# Output of a DFT surrogate for known or invented materials (not calculations)

Compound & Symmetry & Theory & Remark & Result \\
\hline
film of zinc-blende ZnTe(110) on cubic BaTiO3(110) & - & ML-r2SCAN+rVV10 & this method failed a lab check & separation work 0.64 J/m2 \\
GaZnZr2 & No. 123 & ML-r2SCAN & - & incompressibility 112 GPa \\